Estimated by a model fitted to DFT

Within ML-HSE06, S on O's site next to interstitial Cu in rutile SnO2 is found to have a fixed-charge binding energy (q = +8) of -2.87 eV.
Within ML-estimated HSE06, one Na atom in place of a host Ga atom in the first coordination shell of a single Si atom replacing N in wurtzite GaN [P63mc] is found to have a binding energy (attraction positive) for Na_Ga(-2) + Si_N(-1) → Na_Ga–Si_N(-3) of -1.16 eV.
A complex of B in place of one Al atom and interstitial Al in wurtzite AlN was studied in ML-estimated HSE06, where its binding energy of the pair in charge state +3 equals 2.08 eV.
Substitutional gallium on the carbon sublattice next to a Ni_i interstitial in diamond (C) was studied in ML-predicted HSE06, where its E_B (neutral) equals 3.22 eV.
Nb on B's site next to Sb on B's site in bulk hexagonal BN was studied in ML-estimated HSE06, where its Fermi-level-dependent binding energy at the valence band's top equals -2.1 eV.
The nearest-neighbour pair of an interstitial Cr atom and one Si atom in an interstitial position in c-Si was studied in ML-estimated HSE06, where its binding energy (positive if they attract) (Cr_i(+1) + Si_i(0) → Cr_i–Si_i(+1)) equals 1.56 eV.
Within surrogate HSE06, Cd on Ge's site next to a vacancy of Ge in SiGe, ordered as zinc blende (the real alloy is random) is found to have a defect-pair binding energy for Cd_Ge(0) + v_Ge(0) → Cd_Ge–v_Ge(0) of 1.51 eV.
P substituting for Zr paired with an Y_Hf substitution in HfZrO4 [Pc] (an ordered alloy) was studied in ML-predicted HSE06, where its defect-pair binding energy for P_Zr(+1) + Y_Hf(0) → P_Zr–Y_Hf(+1) equals 0.65 eV.